ML-r2SCAN+rVV10, quasi-harmonic to first order predicts that Ca3Si4Ge2Bi3Br3O18 (P2) has a r2SCAN-calculated average linear thermal expansivity at T = 300 K of 8.2 ppm/K.
ML-r²SCAN predicts that Fe7Mo6Ti5V4 (P3) has a direction-averaged coefficient of linear thermal expansion (CLTE) at 300 K of 7.4 ppm/K.
ML-r2SCAN+rVV10 predicts that ordered WSe0.5S1.5 (P-6m2) has a direction-averaged coefficient of linear thermal expansion (CLTE) at 300 K of 6.9 ppm/K.
ML-r2SCAN, quasi-harmonic to first order gives ordered Mg0.75Zn0.25O (Cmmm) a r2SCAN-calculated average linear thermal expansivity at T = 300 K of 11.2 ppm/K.
ML-r2SCAN, quasi-harmonic to first order gives Ca8GaSc8Se32Y7 (Cm) a r2SCAN-calculated average linear thermal expansivity at T = 300 K of 11.3 ppm/K.
ML-r2SCAN, quasi-harmonic to first order predicts that B6LiTa2 (P6/mmm) has a r2SCAN-calculated average linear thermal expansivity at T = 300 K of 6.2 ppm/K.
ML-r2SCAN+rVV10, quasi-harmonic to first order predicts that Al2Ba7P10Sc4 (C2/c) has a r2SCAN-calculated average linear thermal expansivity at T = 300 K of 10.3 ppm/K.
ML-r²SCAN gives calcium difluoride (Pnma) a direction-averaged coefficient of linear thermal expansion (CLTE) at 300 K of 20.5 ppm/K.
ML-r2SCAN, quasi-harmonic to first order predicts that Ba2BRh2C2 (P21/m) has a r2SCAN-calculated average linear thermal expansivity at T = 300 K of 9.1 ppm/K.
ML-r2SCAN, quasi-harmonic to first order gives Be3In2Li6O9 (P41212) a r2SCAN-calculated average linear thermal expansivity at T = 300 K of 11.1 ppm/K.
ML-r²SCAN gives VSe (Cmcm) a direction-averaged coefficient of linear thermal expansion (CLTE) at 300 K of 11.5 ppm/K.
ML-r²SCAN predicts that IrSbSr (C2/m) has a direction-averaged coefficient of linear thermal expansion (CLTE) at 300 K of 11.2 ppm/K.
ML-r2SCAN+rVV10 gives PtSe2 (Pbca) a direction-averaged coefficient of linear thermal expansion (CLTE) at 300 K of 7.4 ppm/K.
ML-r²SCAN predicts that AlN3Y2 (P21/m) has a direction-averaged coefficient of linear thermal expansion (CLTE) at 300 K of 7.7 ppm/K.
ML-r2SCAN+rVV10 predicts that Hf3S2 (I4/mmm) has a direction-averaged coefficient of linear thermal expansion (CLTE) at 300 K of 8.0 ppm/K.
ML-r2SCAN, quasi-harmonic to first order predicts that Ge2O6Zr (Pbcn) has a r2SCAN-calculated average linear thermal expansivity at T = 300 K of 5.1 ppm/K.
ML-r2SCAN, quasi-harmonic to first order predicts that Cu3AgGeIr (I23) has a r2SCAN-calculated average linear thermal expansivity at T = 300 K of 14.6 ppm/K.
ML-r²SCAN gives RhRu14Si23Y2 (Ima2) a direction-averaged coefficient of linear thermal expansion (CLTE) at 300 K of 6.7 ppm/K.
ML-r2SCAN, quasi-harmonic to first order predicts that Ba3Cr2Sb10V6 (R3) has a r2SCAN-calculated average linear thermal expansivity at T = 300 K of 14.2 ppm/K.
ML-r2SCAN, quasi-harmonic to first order predicts that N16O9WZr15 (R3) has a r2SCAN-calculated average linear thermal expansivity at T = 300 K of 6.6 ppm/K.
ML-r²SCAN predicts that C2Re3Tc (P-6m2) has a direction-averaged coefficient of linear thermal expansion (CLTE) at 300 K of 4.4 ppm/K.
ML-r2SCAN+rVV10 gives Ta2Te (P4/nmm) a direction-averaged coefficient of linear thermal expansion (CLTE) at 300 K of 11.4 ppm/K.
ML-r2SCAN, quasi-harmonic to first order predicts that Mo3Sn (Pm-3n) has a r2SCAN-calculated average linear thermal expansivity at T = 300 K of 6.6 ppm/K.
ML-r²SCAN predicts that As3GeS2Y6 (C2/m) has a direction-averaged coefficient of linear thermal expansion (CLTE) at 300 K of 10.3 ppm/K.